Surrogate-model predictions

HfZrO4 (Pc), I on O's site next to interstitial Li, an ordered alloy by estimated HSE => binding energy (positive if they attract) (I_O(+5) + Li_i(+1) → I_O–Li_i(+6)) -0.34 eV
3C-carborundum, La_Si-Cr_C complex by estimated HSE (remark: shallow levels aren't counted) => transition level above valence band (+3/+2) 0.07 eV
α-quartz silicon(IV) oxide (#154), Cu_i-N_O complex by ML-estimated HSE (remark: shallow levels aren't counted) => transition level below conduction band (+1/0) 4.72 eV
hexagonal gallium mononitride, Li_i-Cl_N complex by ML-HSE (remark: shallow levels aren't counted) => transition level above valence band (+3/+1) 2.51 eV
HfO2 (Pca21), Se on O's site next to Zr on Hf's site by estimated HSE (remark: shallow levels aren't counted) => transition level above valence band (+2/0) 1.77 eV
cubic yttrium sesquioxide (#206), F_i-C_i complex by ML-predicted HSE => binding energy (positive if they attract) (between neutral defects) 2.48 eV
molybdenite (moly disulfide) (#194), Ti_Mo-Al_Mo complex by estimated HSE => binding energy (positive if they attract) (Fermi level at mid-gap) -0.33 eV
cubic boron monoarsenide, F_i-Li_B complex by ML-predicted HSE (remark: shallow levels aren't counted) => transition level above valence band (+1/0) 0.25 eV
zinc-blende CdTe (F-43m), vacancy of Te next to interstitial Co by surrogate HSE => binding energy (positive if they attract) (v_Te(+2) + Co_i(+1) → v_Te–Co_i(+3)) -0.49 eV
rutile TiO2 (P42/mnm), Ag on Ti's site next to La on Ti's site by ML-estimated HSE (remark: shallow levels aren't counted) => transition level above valence band (+1/0) 0.35 eV
zinc-blende indium monophosphide (#216), V_In-As_In complex by ML-HSE => binding energy (positive if they attract) (As_In(+1) + v_In(-1) → As_In–v_In(0)) 1.37 eV
fluorite-type calcium difluoride, Cr_i migration, q=+1 by ML-predicted r²SCAN => migration barrier 1.84 eV
wurtzite aluminium nitride (#186), N_i-V_Al complex by ML-predicted HSE (remark: shallow levels aren't counted) => transition level below conduction band (-3/-4) 0.81 eV
alpha-Al2O3 (R-3c), Ca on Al's site next to Na on Al's site by estimated HSE => binding energy (positive if they attract) (between neutral defects) 1.27 eV
β-gallium sesquioxide, Si_Ga-P_O complex by estimated HSE => binding energy (positive if they attract) (Fermi level at mid-gap) -0.6 eV
hexagonal lanthanum sesquioxide, Be_i-Ni_La complex by ML-HSE (remark: shallow levels aren't counted) => transition level above valence band (+3/+2) 0.64 eV